# Properties predicted by machine learning for known or invented materials

Q: What does ML-r2SCAN give for CCoLa2N3Ti [P4/nmm]?
A: The ΔE_f is -1.17 eV per atom.

Q: What does ML-r²SCAN+rVV10 give for BrCl3Pu [C2/m]?
A: The ΔE_f is -1.98 eV per atom.

Q: What does ML-r2SCAN give for Mn2Pd5Au [Pbam]?
A: The ΔE_f is -0.39 eV per atom.

Task: estimate the ML-HSE06 result for In5P3Te3 [Cc].
Answer: ΔE_f -0.36 eV per atom

Q: What does ML-r2SCAN give for AuBi4Si2 [C2/m]?
A: The ΔE_f is 0.14 eV per atom.

Task: estimate the ML-r²SCAN+rVV10 result for InMnPd [Pnma].
Answer: ΔE_f -0.40 eV per atom

Task: estimate the ML-r2SCAN result for Cu2HfSc3 [P4mm].
Answer: ΔE_f -0.11 eV per atom

Task: estimate the ML-r²SCAN+U result for Cl6CrKRb2 [Fm-3m].
Answer: ΔE_f -1.95 eV per atom

Task: estimate the ML-r2SCAN result for Ru4ZnZr3 [R-3m].
Answer: ΔE_f -0.58 eV per atom

Task: estimate the ML-r2SCAN result for Y3Mg4CuSnPt18 [I4/mmm].
Answer: ΔE_f -0.83 eV per atom

Q: What does ML-r²SCAN+rVV10 give for C9H10NO9Sm [P-1]?
A: The ΔE_f is -0.94 eV per atom.

Task: estimate the ML-r2SCAN result for N3S3Ti4V2 [C2/c].
Answer: ΔE_f -1.59 eV per atom